Estimated by a model fitted to DFT

zinc-blende GaAs (space group F-43m), Fe on Ga's site next to O on As's site by ML-predicted HSE06 hybrid DFT (remark: shallow levels aren't counted) -> transition level below conduction band (0/-2) 0.05 eV
monoclinic HfO$_{2}$, defect pair of an oxygen interstitial and lutetium at the hafnium position ($\mathrm{O_{i}}$–$\mathrm{Lu_{Hf}}$) by ML-HSE06 hybrid DFT (remark: shallow levels aren't counted) -> transition level below conduction band (0/-1) 4.47 eV
wurtzite GaN, defect pair of hydrogen in an interstitial position and phosphorus at the gallium position ($\mathrm{H_{i}}$–$\mathrm{P_{Ga}}$) by surrogate HSE06 hybrid DFT (remark: shallow levels aren't counted) -> transition level below conduction band (+3/+1) 1.63 eV
zinc-blende AlAs, defect pair of iron in an interstitial position and carbon in an interstitial position ($\mathrm{Fe_{i}}$–$\mathrm{C_{i}}$) by ML-HSE06 hybrid DFT (remark: shallow levels aren't counted) -> transition level below conduction band (-1/-2) 0.1 eV
zinc-blende SiGe (space group F-43m, cubic), defect pair of fluorine in an interstitial position and selenium at the silicon position ($\mathrm{F_{i}}$–$\mathrm{Se_{Si}}$), modeled as an ordered alloy by ML-HSE06 hybrid DFT (remark: shallow levels aren't counted) -> transition level below conduction band (0/-1) 0.14 eV
tetragonal GeO$_{2}$, defect pair of selenium at the oxygen position and fluorine at the oxygen position ($\mathrm{Se_{O}}$–$\mathrm{F_{O}}$) by ML-predicted HSE06 hybrid DFT (remark: shallow levels aren't counted) -> transition level below conduction band (+2/+1) 3.14 eV
diamond cubic Si (space group Fd-3m), Pd on Si's site next to Ti on Si's site by surrogate HSE06 hybrid DFT (remark: shallow levels aren't counted) -> transition level below conduction band (0/-1) 0.22 eV
HfZrO4 (space group Pc), Mg on Hf's site next to S on O's site, an ordered alloy by ML-HSE06 hybrid DFT (remark: shallow levels aren't counted) -> transition level below conduction band (+4/+2) 4.07 eV
rutile SnO$_{2}$ (space group P4$_{2}$/mnm, tetragonal), defect pair of manganese in an interstitial position and calcium at the tin position ($\mathrm{Mn_{i}}$–$\mathrm{Ca_{Sn}}$) by surrogate HSE06 hybrid DFT (remark: shallow levels aren't counted) -> transition level below conduction band (+3/+2) 2.59 eV
zinc-blende ZnS (space group F-43m), B on Zn's site next to Ti on Zn's site by ML-predicted HSE06 hybrid DFT (remark: shallow levels aren't counted) -> transition level below conduction band (+2/+1) 1.74 eV
InGaZnO$_{4}$ (space group P2/m, monoclinic), defect pair of an oxygen interstitial and scandium at the indium position ($\mathrm{O_{i}}$–$\mathrm{Sc_{In}}$), modeled as an ordered alloy by ML-predicted HSE06 hybrid DFT (remark: shallow levels aren't counted) -> transition level below conduction band (0/-2) 0.17 eV
m-ZrO$_{2}$, defect pair of phosphorus at the oxygen position and calcium at the zirconium position ($\mathrm{P_{O}}$–$\mathrm{Ca_{Zr}}$) by ML-HSE06 hybrid DFT (remark: shallow levels aren't counted) -> transition level below conduction band (+3/+1) 2.59 eV